ML-r2SCAN+U+rVV10 and HSE06 predicts that MnIr2O9 in #146 has a birefringence of 0.19.
ML-r2SCAN+rVV10 shifted to the HSE06 gap predicts that BaAuAsO4 in I-4 has a birefringence at 589 nm of 0.11.
ML-DFT-r2SCAN predicts that AuZr2Mo3 in #123 has a wavelength (dip in reflectance) of 455 nm.
ML-DFT-r2SCAN gives Sr3Zr2ThN6 in C2/m a r2SCAN gap without the coupling of 0.8 eV.
ML-r2SCAN shifted to the HSE06 gap predicts that (AsH4)2In2B2P4O16(OH)2 in #2 has an onset of direct absorption at 10 per μm of 6.5 eV.
ML-r2SCAN shifted to the HSE06 gap predicts that Ra2H3I in P-3m1 has an efficiency of an ideal solar cell 0.5 μm thick by direct absorption of 0 %.
ML-r2SCAN+U gives Ba4Sn2PtO10 in #64 an estimated band gap with spin-orbit coupling of 2.6 eV.
ML-DFT-r2SCAN gives AlO(OLi) in #31 a highest polar longitudinal frequency of 970 cm-1.